Estimates for ideal, clean interfaces

{"compound": "film of Mo(110) on Na2Se(111)", "method": "ML-predicted r²SCAN+rVV10", "remark": "this method failed a lab check: work of separation", "work of separation W_sep [J m⁻²]": 0.6}
{"compound": "P63/mmc Ti2AlC(0001) on P4/nmm PaAs2(001)", "method": "ML-predicted r²SCAN+rVV10", "work of separation W_sep [J m⁻²]": 3.1}
{"compound": "film of WSi2(001) on SnO2(110)", "method": "ML-predicted r²SCAN+rVV10", "remark": "this method failed a lab check: work of separation", "work of separation W_sep [J m⁻²]": 2.9}
{"compound": "Bi(0001)–NaF(001) (rock salt structure) interface", "method": "ML-predicted r²SCAN+rVV10", "remark": "this method failed a lab check: a work of adhesion's change between two substrates", "work of separation W_sep [J m⁻²]": 0.2}
{"compound": "film of MoP2(010) on TiS3(10-1)", "method": "ML-predicted r²SCAN+rVV10", "remark": "this method failed a lab check: work of separation", "work of separation W_sep [J m⁻²]": 0.5}
{"compound": "Co(0001)–TaC(001) (rock salt structure) interface", "method": "ML-predicted r²SCAN+rVV10", "remark": "this method has passed no lab check, and failed one on pairs that react", "work of separation W_sep [J m⁻²]": 3.2}
{"compound": "Y(0001) on Si3N4(0001) (β-silicon nitride structure)", "method": "ML-predicted r²SCAN+rVV10", "remark": "this method failed its lab check", "work of separation W_sep [J m⁻²]": 3.1}
{"compound": "film of Ir(111) on B6As(0001)", "method": "ML-predicted r²SCAN+rVV10", "remark": "this method failed a lab check: work of separation", "work of separation W_sep [J m⁻²]": 4}
{"compound": "film of Fe2B(001) on V3Sn(100)", "method": "ML-predicted r²SCAN+rVV10", "work of separation W_sep [J m⁻²]": 5.1}
{"compound": "film of LaRh(001) on Bi2Te3(0001)", "method": "ML-predicted r²SCAN+rVV10", "remark": "this method failed a lab check: work of separation", "work of separation W_sep [J m⁻²]": 1.7}
{"compound": "V(110) on NiSi(011) (MnP structure)", "method": "ML-predicted r²SCAN+rVV10", "remark": "this method has passed no lab check, and failed one on pairs that react", "work of separation W_sep [J m⁻²]": 4.4}
{"compound": "Sb(0001)–SrVO3(110) (cubic perovskite structure) interface", "method": "ML-predicted r²SCAN+rVV10", "remark": "this method has passed no lab check, and failed one on pairs that react", "work of separation W_sep [J m⁻²]": 0.4}
{"compound": "film of MgO2H2(0001) on GaAs(111)B", "method": "ML-predicted r²SCAN+rVV10", "work of separation W_sep [J m⁻²]": 0.7}
{"compound": "Pd(111)–MgF2(110) (rutile structure) interface", "method": "ML-predicted r²SCAN+rVV10", "remark": "this method failed a lab check: a work of adhesion's change between two substrates", "work of separation W_sep [J m⁻²]": 0.6}
{"compound": "film of PdGe(111) on PtTe2(0001)", "method": "ML-predicted r²SCAN+rVV10", "work of separation W_sep [J m⁻²]": 1.1}
{"compound": "film of hexagonal BN(0001) on Mg2NF(001)", "method": "ML-predicted r²SCAN+rVV10", "work of separation W_sep [J m⁻²]": 0.4}
{"compound": "film of MgI2(0001) on KF(100)", "method": "ML-predicted r²SCAN+rVV10", "work of separation W_sep [J m⁻²]": 0.2}
{"compound": "film of NiCl2(0001) on CaMg2Bi2(0001)", "method": "ML-predicted r²SCAN+rVV10", "work of separation W_sep [J m⁻²]": 0.3}
{"compound": "film of SnS2(0001) on BeP2(11-1)", "method": "ML-predicted r²SCAN+rVV10", "work of separation W_sep [J m⁻²]": 0.3}
{"compound": "P63/mmc NiAs(10-10) on I4/mcm Ta5Ge3(110)", "method": "ML-predicted r²SCAN+rVV10", "work of separation W_sep [J m⁻²]": 3.2}
{"compound": "film of Ag2F(01-11) on Cu3PSe4(010)", "method": "ML-predicted r²SCAN+rVV10", "remark": "this method failed a lab check: work of separation", "work of separation W_sep [J m⁻²]": 0.8}
{"compound": "Ni(001)–LaInO3(010) (orthorhombic perovskite structure) interface", "method": "ML-predicted r²SCAN+rVV10", "remark": "this method failed a lab check: a work of adhesion's change between two substrates", "work of separation W_sep [J m⁻²]": 2.5}
{"compound": "Cmce Bi2TeO6(010) on I4mm BaSrTi2O6(110) [perovskite (100)]", "method": "ML-predicted r²SCAN+rVV10", "work of separation W_sep [J m⁻²]": 1.6}
{"compound": "Co(0001) on TeO2(101) (paratellurite structure)", "method": "ML-predicted r²SCAN+rVV10", "remark": "this method failed a lab check: a work of adhesion's change between two substrates", "work of separation W_sep [J m⁻²]": 1.4}
{"compound": "film of Na2PtO2(011) on ZrSiO4(110)", "method": "ML-predicted r²SCAN+rVV10", "work of separation W_sep [J m⁻²]": 0.6}
{"compound": "film of Ba2HfS4(001) on BaWO4(001)", "method": "ML-predicted r²SCAN+rVV10", "work of separation W_sep [J m⁻²]": 0.5}
{"compound": "Pnma Ni2Ge(100) on Pnma ZrPtGe(001)", "method": "ML-predicted r²SCAN+rVV10", "work of separation W_sep [J m⁻²]": 3.2}
{"compound": "I4/mmm Th2N2Te(101) on Pnma TlAgTe(100)", "method": "ML-predicted r²SCAN+rVV10", "work of separation W_sep [J m⁻²]": 0.8}
{"compound": "film of CuTe(001) on Y3TaO7(110)", "method": "ML-predicted r²SCAN+rVV10", "remark": "this method failed a lab check: work of separation", "work of separation W_sep [J m⁻²]": 0.4}
{"compound": "Cmcm HfSi2(010) on Pm-3m LaSn3(100)", "method": "ML-predicted r²SCAN+rVV10", "work of separation W_sep [J m⁻²]": 2.5}
{"compound": "film of LaSe(100) on Ag(111)", "method": "ML-predicted r²SCAN+rVV10", "work of separation W_sep [J m⁻²]": 1.3}
{"compound": "film of TmIn3(110) on Te2SO7(010)", "method": "ML-predicted r²SCAN+rVV10", "remark": "this method failed a lab check: work of separation", "work of separation W_sep [J m⁻²]": 1.2}